# ML estimates for materials that may not exist (not first-principles results)

formula	space group	functional	remark	highest zone-center phonon frequency [cm-1]
Cu1 Nb2 S6	Pbcn	ML-r²SCAN	without LO-TO splitting	438